Estimates from a network trained on simulations for materials that may not exist (not calculations).

With ML-r2SCAN+rVV10 with HSE06 band edges, we obtain for a Pnma Ni₂Si(101)/R3̄m KYS₂(101̄4) stack (remark: this method failed a lab check) an n-type Schottky barrier height of 1.0 eV.